ML estimates for real and hypothetical materials (not first-principles results):

1. Zr2N2S(0001) (P63/mmc) on Sr3SiO5(101) (P4/ncc): ML-r2SCAN+rVV10 shortest film–substrate distance 1.93 Å
2. RbI(110) (Fm-3m) on ZnGeN2(100) (Pna21): ML-r2SCAN+rVV10 shortest film–substrate distance 2.68 Å